Machine-learning estimates, not calculations

| Compound | Space group | System | Method | Remark | Result |
|---|---|---|---|---|---|
| 4H-SiC | - | first-neighbour pair formed by substitutional Be on the Si site and In substituting for C | ML-HSE06 | - | pair binding energy at total charge +2 3.38 eV |
| monoclinic HfO2 | - | nearest-neighbour configuration of the Mo-on-Hf substitution and La on the Hf sublattice | ML-estimated HSE06 | - | binding energy (Fermi level at the host's own trapped hole's level) -0.06 eV |
| hexagonal GeO2 | - | As_Ge-Na_Ge pair | surrogate HSE06 | shallow levels aren't counted | transition level below conduction band (+2/+1) 4.68 eV |
| wurtzite ZnO | - | nearest-neighbor pair of a Li atom at an interstitial site and a V_O vacancy | ML-predicted HSE06 | - | energy gain upon v_O(+2) + Li_i(+1) → v_O–Li_i(+3) -0.88 eV |
| sapphire (Al2O3) | - | complex of Cu in place of one Al atom and interstitial H | ML-estimated HSE06 | - | pair binding energy for a Fermi level at the conduction band's bottom -0.41 eV |
| ZrO2 | P42/nmc | calcium hopping via vacancies, tetragonal, on Zr's site, paired with a vacancy of Zr, charge -6 | estimated r2SCAN | - | migration barrier 3.03 eV |
| HfZrO4 | Pc | F at an O site beside a Cd atom occupying a Zr site, an ordered alloy | estimated HSE06 | - | binding energy (attraction positive) for Cd_Zr(0) + F_O(+1) → Cd_Zr–F_O(+1) 0.47 eV |
| α-quartz SiO2 | - | As_Si substitution next to a gallium atom occupying an oxygen site | estimated HSE06 | shallow levels aren't counted | +1/0 level below the conduction band minimum 4.72 eV |